Estimates, from a fitted model

Columns: ML-estimated fusion temperature [K]; ML-estimated Debye temperature [K]; ML-estimated volume per atom [Å³/atom]; ML-estimated thermal conductivity [W m⁻¹ K⁻¹]
CsAuI₄: 644 94.1 42.5 0.44
Pr₂MoAs₄: 1702 261 22.3 4.2
Bi₂Co₃SAs: 1040 230 17.58 2.0
CaInF: 1210 268 21.3 21
RbCu₂NbTe₄: 1071 156 30.8 1.2
Ti₂.₂₁Mn₀.₇₉: 1548 403 15.64 11
CeP₃: 1558 320 20.4 3.1
Fe₃Pd₅ (Cmmm, orthorhombic): 1540 327 13.96 60
CaPtGa₂: 1269 255 19.03 26
BaLu₂SnTe₂S₄: 1472 201 27.6 0.9
Ag₂BeSnTe₄: 977 181 29.3 1.1
Pd₃Ge₅: 951 277 16.81 22
Ba₂Li₆Cd₃Si₃S₁₄: 1282 297 21.4 1.1
S0.4O0.6: 270 214 17.84 3.6
RbZnCl3 (P63/mmc): 611 171 27.9 0.73
ZrZn2Si: 1561 443 16.15 31
Cs₄NdGeI₆Cl₃: 820 116 43.2 0.26
Ni₀.₁Zn₀.₉H₂O₂: 852 369 9.86 3.9
Ti2Nb: 1776 233 17.62 14
Fe₂₆Ir₈In₉: 1506 292 14.20 11
SrAl₅: 1120 349 21.7 28
Rb₆MnAs₆Se₁₃: 741 150 31.0 0.73
Pr0.8Er0.2: 1215 155 33.3 9
Hg₃Ge₂Se₂: 643 139 24.4 2.9